Machine-learning estimates, not calculations

With estimated HSE06, we obtain for the Mg_C substitutional defect and the Te-on-C substitution on neighbouring sites in C (space group Fd-3m) (remark: shallow levels aren't counted) a -1/-2 level below the conduction band minimum of 0.07 eV.
Calculations on a nearest-neighbor pair of an extra, interstitial Be atom and O in place of one S atom in 2H-MoS2 with ML-HSE06 (remark: shallow levels aren't counted) yield a ε(+2/+1) measured down from the conduction band edge of 0.59 eV.
Calculations on a nearest-neighbor pair of silicon on the indium site and sodium on the indium site in zinc-blende InP with ML-predicted HSE06 (remark: shallow levels aren't counted) yield a +1/0 transition level relative to the CBM (downward) of 1.34 eV.
With ML-HSE06, we obtain for a complex of the As_Si substitutional defect and Si on the O sublattice at nearest-neighbour separation in α-quartz SiO2 (remark: shallow levels aren't counted) a +3/+2 level below the conduction band minimum of 6.87 eV.
With surrogate HSE06, we obtain for one Te atom in place of a host P atom and the Cr interstitial side by side in zinc-blende GaP (remark: shallow levels aren't counted) a +1/0 thermodynamic level below the CBM of 0.36 eV.
With ML-estimated HSE06, we obtain for Zr on Al's site next to interstitial Cu in α-Al2O3 (remark: shallow levels aren't counted) a +3/+2 transition level relative to the CBM (downward) of 5.95 eV.
Calculations on zirconium at a silicon site beside arsenic in place of one silicon atom in orthorhombic Si2N2O with ML-estimated HSE06 (remark: shallow levels aren't counted) yield a -1/-3 thermodynamic level below the CBM of 0.59 eV.
Calculations on F on O's site next to Ti on La's site in hexagonal La2O3 (space group P-3m1) with surrogate HSE06 (remark: shallow levels aren't counted) yield a charge transition level (+2/+1) below the conduction band minimum of 1.53 eV.